Surrogate-model predictions for possibly hypothetical materials (not simulated directly):

Within ML-r2SCAN meta-GGA, trigonal Sr5Nb4Te15 in P-3c1 is found to have a static dielectric constant of 30.6.
orthorhombic BeGeAsP in I212121 was studied in ML-HSEsol, where its predicted band gap equals 1.30 eV.
Within ML-r²SCAN+rVV10, a-ZnCaON (48.1 at.% Zn, 4.8 at.% Ca, 35.8 at.% O and 11.3 at.% N) (remark: a learned potential made the glass) is found to have a formation energy of -1.32 eV/atom.
Within ML-r2SCAN meta-GGA, Hf6CN5 in C2/m is found to have a bulk modulus of 275 GPa.
monoclinic Tm6ScInGa17Pd7 in Cm was studied in ML-r2SCAN meta-GGA, where its plasma frequency equals 3.38 eV.
A vacancy on the Cs sublattice in tetragonal CsKNa2Te2 in P4mm was studied in ML-r²SCAN+rVV10 with HSE06 band edges (remark: further charges may be stable), where its transition level above valence band (0/-1) equals 0.56 eV.
Within ML-HSE06 hybrid DFT, the (011) surface of Sr2Bi2ZnTi3O12 in C2 (from the bulk band edges) is found to have an ionization potential of 6.72 eV.
a-Y-Ta-O (cation ratio Y:Ta = 85:15) was studied in ML-r²SCAN with HSE06's shift (remark: a learned potential made the glass; this method failed a lab check), where its predicted Tauc gap equals 5.11 eV.